an ML model of a dielectric-dependent hybrid + spin-orbit coupling predicts that the Ca0.5Pb0.5Zr0.5Sn0.5O3/BaSn0.5Zr0.5O3 interface on a (001) Ca0.5Pb0.5HfO3 substrate (remark: this method failed a lab check) has a VBO (Ca0.5Pb0.5Zr0.5Sn0.5O3 relative to BaZr0.5Sn0.5O3) of 1.4 eV.
an ML model of a dielectric-dependent hybrid + spin-orbit coupling gives the β-In0.5Al1.5O3/β-Ga1.25Al0.75O3 interface on a (001) β-AlIn0.25Ga0.75O3 substrate (remark: this method failed a lab check) a VBO (β-Al1.5In0.5O3 relative to β-Al0.75Ga1.25O3) of -0.2 eV.
an ML model of a dielectric-dependent hybrid + spin-orbit coupling gives the PbTi0.25Sn0.75O3/Sr0.5Ba0.5ZrO3 interface on a (001) Ba0.5Pb0.5ZrO3 substrate (remark: this method failed a lab check) a VBO (PbSn0.75Ti0.25O3 relative to Ba0.5Sr0.5ZrO3) of 0.9 eV.
an ML model of a dielectric-dependent hybrid + spin-orbit coupling gives PbTiO3/KTa0.25Nb0.75O3 on SrTiO3(001) (remark: this method failed a lab check) a VBO (PbTiO3 relative to KTa0.25Nb0.75O3) of 1.2 eV.
an ML model of a dielectric-dependent hybrid + spin-orbit coupling gives the lanthanum yttrium oxide/lead titanate interface on a (001) AgNbS3 substrate (remark: this method failed a lab check) a VBO (LaYO3 relative to PbTiO3) of -1.0 eV.
an ML model of a dielectric-dependent hybrid + spin-orbit coupling predicts that the β-Ga1.5Al0.5O3/β-Al0.5In0.25Ga1.25O3 interface on a (010) β-Al0.25Ga1.75O3 substrate (remark: this method failed a lab check) has a VBO (β-Al0.5Ga1.5O3 relative to β-Al0.5In0.25Ga1.25O3) of 0.0 eV.
an ML model of a dielectric-dependent hybrid + spin-orbit coupling predicts that the PbTi0.5Sn0.5O3/LaIn0.5Al0.5O3 interface on a (001) Ba0.5Ca0.5HfO3 substrate (remark: this method failed a lab check) has a VBO (PbSn0.5Ti0.5O3 relative to LaAl0.5In0.5O3) of 0.8 eV.
an ML model of a dielectric-dependent hybrid + spin-orbit coupling gives the Sr0.5Pb0.5Sn0.5Ti0.5O3/SrHf0.5Zr0.5O3 interface on a (001) Ba0.5Sr0.5TiO3 substrate (remark: this method failed a lab check) a VBO (Sr0.5Pb0.5Sn0.5Ti0.5O3 relative to SrZr0.5Hf0.5O3) of 1.2 eV.
an ML model of a dielectric-dependent hybrid + spin-orbit coupling predicts that the Y0.5La0.5ScO3/silver tantalate interface on a (001) LSAT substrate (remark: this method failed a lab check) has a VBO (La0.5Y0.5ScO3 relative to AgTaO3) of -0.7 eV.
an ML model of a dielectric-dependent hybrid + spin-orbit coupling gives the PbGe0.5Hf0.5O3/lanthanum gallate interface on a (001) Ba0.5Sr0.5TiO3 substrate (remark: this method failed a lab check) a VBO (PbHf0.5Ge0.5O3 relative to LaGaO3) of 0.8 eV.
an ML model of a dielectric-dependent hybrid + spin-orbit coupling gives the β-Ga0.5Al1.5O3/β-Ga2O3 interface on a (001) β-Al0.5Ga1.5O3 substrate (remark: this method failed a lab check) a VBO (β-Al1.5Ga0.5O3 relative to β-Ga2O3) of -0.3 eV.
an ML model of a dielectric-dependent hybrid + spin-orbit coupling predicts that the PbTi0.75Sn0.25O3/Y0.5La0.5LuO3 interface on a (001) SrZr0.25Sn0.75O3 substrate (remark: this method failed a lab check) has a VBO (PbSn0.25Ti0.75O3 relative to La0.5Y0.5LuO3) of 0.3 eV.
an ML model of a dielectric-dependent hybrid + spin-orbit coupling gives the strontium titanate/CaTi0.25Zr0.75O3 interface on a (001) NdGaO3 substrate (remark: this method failed a lab check) a VBO (SrTiO3 relative to CaZr0.75Ti0.25O3) of 0.5 eV.
an ML model of a dielectric-dependent hybrid + spin-orbit coupling gives β-AlGaO3/β-Al0.5In0.25Ga1.25O3 on β-Al1.5Ga0.5O3(−201) (remark: this method failed a lab check) a VBO (β-AlGaO3 relative to β-Al0.5In0.25Ga1.25O3) of -0.4 eV.
an ML model of a dielectric-dependent hybrid + spin-orbit coupling gives the KNpO3/KNb0.25Ta0.75O3 interface on a (001) Sr0.5Pb0.5TiO3 substrate (remark: this method failed a lab check) a VBO (KNpO3 relative to KTa0.75Nb0.25O3) of 0.1 eV.
an ML model of a dielectric-dependent hybrid + spin-orbit coupling predicts that the lanthanum scandate/La0.5Bi0.5In0.5Y0.5O3 interface on a (001) Ba0.5Sr0.5HfO3 substrate (remark: this method failed a lab check) has a VBO (LaScO3 relative to La0.5Bi0.5In0.5Y0.5O3) of -0.7 eV.
an ML model of a dielectric-dependent hybrid + spin-orbit coupling predicts that the calcium hafnate/calcium zirconate interface on a (001) KNbO3 substrate (remark: this method failed a lab check) has a VBO (CaHfO3 relative to CaZrO3) of 0.0 eV.
an ML model of a dielectric-dependent hybrid + spin-orbit coupling predicts that the lead titanate/CaSn0.75Hf0.25O3 interface on a (001) KSbO3 substrate (remark: this method failed a lab check) has a VBO (PbTiO3 relative to CaHf0.25Sn0.75O3) of 1.8 eV.
an ML model of a dielectric-dependent hybrid + spin-orbit coupling gives the Pb0.5Sr0.5SnO3/Y0.5La0.5LuO3 interface on a (001) KTa0.25Nb0.75O3 substrate (remark: this method failed a lab check) a VBO (Sr0.5Pb0.5SnO3 relative to La0.5Y0.5LuO3) of -0.1 eV.
an ML model of a dielectric-dependent hybrid + spin-orbit coupling gives the KNb0.75Ta0.25O3/potassium niobate interface on a (001) LaGaO3 substrate (remark: this method failed a lab check) a VBO (KTa0.25Nb0.75O3 relative to KNbO3) of 0.0 eV.
an ML model of a dielectric-dependent hybrid + spin-orbit coupling gives the β-Ga2O3/β-Ga1.5In0.5O3 interface on a (010) β-Al0.5Ga1.5O3 substrate (remark: this method failed a lab check) a VBO (β-Ga2O3 relative to β-In0.5Ga1.5O3) of -0.1 eV.
an ML model of a dielectric-dependent hybrid + spin-orbit coupling gives the sodium antimonate/Sr0.5Ba0.5HfO3 interface on a (001) SrSnO3 substrate (remark: this method failed a lab check) a VBO (NaSbO3 relative to Ba0.5Sr0.5HfO3) of -0.1 eV.
an ML model of a dielectric-dependent hybrid + spin-orbit coupling predicts that Sr0.5Ca0.5ZrO3/Ba0.5Ca0.5TiO3 on Ba0.5Pb0.5ZrO3(001) (remark: this method failed a lab check) has a VBO (Sr0.5Ca0.5ZrO3 relative to Ba0.5Ca0.5TiO3) of -0.8 eV.
an ML model of a dielectric-dependent hybrid + spin-orbit coupling gives the Na0.5Ag0.5Ta0.5Nb0.5O3/sodium antimonate interface on a (001) LaAlO3 substrate (remark: this method failed a lab check) a VBO (Na0.5Ag0.5Ta0.5Nb0.5O3 relative to NaSbO3) of 1.8 eV.
an ML model of a dielectric-dependent hybrid + spin-orbit coupling predicts that the calcium stannate/YLu0.75Ga0.25O3 interface on a (001) LaScO3 substrate (remark: this method failed a lab check) has a VBO (CaSnO3 relative to YGa0.25Lu0.75O3) of -1.2 eV.
an ML model of a dielectric-dependent hybrid + spin-orbit coupling predicts that the β-AlGa0.75In0.25O3/β-AlGaO3 interface on a (−201) β-In0.25Ga1.75O3 substrate (remark: this method failed a lab check) has a VBO (β-AlIn0.25Ga0.75O3 relative to β-AlGaO3) of 0.1 eV.
an ML model of a dielectric-dependent hybrid + spin-orbit coupling gives β-Al1.5Ga0.5O3/β-Al0.5In0.25Ga1.25O3 on β-Al0.5In0.25Ga1.25O3(001) (remark: this method failed a lab check) a VBO (β-Al1.5Ga0.5O3 relative to β-Al0.5In0.25Ga1.25O3) of -0.3 eV.
an ML model of a dielectric-dependent hybrid + spin-orbit coupling gives the strontium zirconate/KNb0.5Ta0.5O3 interface on a (001) Ba0.5Sr0.5Zr0.25Hf0.75O3 substrate (remark: this method failed a lab check) a VBO (SrZrO3 relative to KTa0.5Nb0.5O3) of -0.7 eV.
an ML model of a dielectric-dependent hybrid + spin-orbit coupling gives the potassium tantalate/K0.5Ag0.5Ta0.75Nb0.25O3 interface on a (001) SrTiO3 substrate (remark: this method failed a lab check) a VBO (KTaO3 relative to K0.5Ag0.5Ta0.75Nb0.25O3) of -0.5 eV.
an ML model of a dielectric-dependent hybrid + spin-orbit coupling gives Sr0.5Pb0.5HfO3/BaTiO3 on La0.5Bi0.5ScO3(001) (remark: this method failed a lab check) a VBO (Sr0.5Pb0.5HfO3 relative to BaTiO3) of 0.5 eV.
an ML model of a dielectric-dependent hybrid + spin-orbit coupling predicts that the KNb0.75Ta0.25O3/Sr0.5Pb0.5Zr0.5Sn0.5O3 interface on a (001) Ca0.5Pb0.5Zr0.5Sn0.5O3 substrate (remark: this method failed a lab check) has a VBO (KTa0.25Nb0.75O3 relative to Sr0.5Pb0.5Zr0.5Sn0.5O3) of -0.5 eV.
an ML model of a dielectric-dependent hybrid + spin-orbit coupling predicts that the β-In0.5Al1.5O3/β-Al1.25In0.25Ga0.5O3 interface on a (001) β-In0.25Ga1.75O3 substrate (remark: this method failed a lab check) has a VBO (β-Al1.5In0.5O3 relative to β-Al1.25In0.25Ga0.5O3) of -0.1 eV.